Compound  Space group  Case  Theory  Remark  Result
(H₃O)LiSO₄  Pna2₁, #33  -  ML-r2SCAN  -  largest shear d 7.1 pC/N
BaAl2O(BO3)2  R32  interstitial H, in the growth that favours it most  ML-r²SCAN with HSE06 band edges  further charges may be stable  formation energy with Fermi level at valence band top (charge +1) -1.85 eV
C₆H₅IGa₂  P2₁/c, #14  -  ML-r²SCAN + SOC  -  conduction spin splitting 0.0 meV
intermetallic GaCa₆Mg₂₃  Fm3̄m, #225  -  ML-r2SCAN  -  states at Fermi level 0.507 per eV per atom
intermetallic Rh₂AuAl₃  P4/mmm, #123  -  ML-r2SCAN  -  sunlight absorbed by an opaque piece 37.1 %
ScFeIn2  Cmcm  -  ML-r2SCAN  -  highest plasma frequency 3.77 eV
CaMnO(SeO₃)  C2, #5  -  ML-r2SCAN  -  distance to the next conduction band of its spin 0.27 eV
TlSbO3  P-421c  -  ML-r²SCAN shifted to the HSE06 gap  -  Abbe number 15.7
sodium gallium indium oxide (Na₂GaInO₄)  P2/m, #10  -  ML-r2SCAN  -  distance to the next conduction band 3.50 eV
Sr₂SiCu₃Sb₄  P4̄m2, #115  -  ML-r2SCAN  -  elastic constant (C13) 44 GPa
HZnGaSe₃  Cm, #8  at T = 300 K  ML-r2SCAN  -  isochoric heat capacity 1.62 MJ/(m³ K)
Cs₇ScAs₂O₁₀  P3₂21, #154  -  ML-r2SCAN  -  largest shear thickness coupling k2 1.7 %
copper calcium oxide (Cu₃Ca₂O₇)  Cmc2₁, #36  -  ML-r²SCAN+U  -  elastic constant (C66) 37.0 GPa
strontium yttrium telluride (SrY₂Te₄)  Pnma, #62  -  ML-r²SCAN and r²SCAN+rVV10  -  ionic permittivity 8.8
LaAlSeO6  Pm  -  ML-r²SCAN+U  -  vibrational free energy (1000 K) -175 meV/atom
La₂NSF  C2/m, #12  -  ML-r²SCAN shifted to the HSE06 gap  -  birefringence at 589 nm 0.118